Compound & Symmetry & Case & Functional & Remark & E(0/−1) - E$_{VBM}$ [eV] \\
\hline
tetragonal LaLiTe$_{2}$ & I4cm, No. 108 & $\mathrm{Vac_{Li}}$ & ML-HSE & further charges may be stable & 0.0 \\
LiAg3Sc4S8 & R-3m & Cl on S's site & ML-HSE & further charges may be stable & 2.2 \\